These calculated values have been blurred a little, so none is exact

approximate HSE06 gives a nearest-neighbor pair of a F interstitial and interstitial F in fluorite CaF2 a CBM-referenced depth of ε(0/-1) of 6.97 eV.